{"formula": "amorphous Sb39Na10Se51", "xc": "ML-r2SCAN with HSE06's shift", "remark": "a learned potential made the glass; this method failed a lab check", "predicted optical gap E_opt from Tauc extrapolation [eV]": 1.3}